Values estimated by a neural network

crystal, symmetry, functional, formation energy from the elements [eV/atom]
orthorhombic AlInO, Pmma, ML-r²SCAN, -1.69
orthorhombic CoN, Pbam, ML-HSE06+D3, 0.17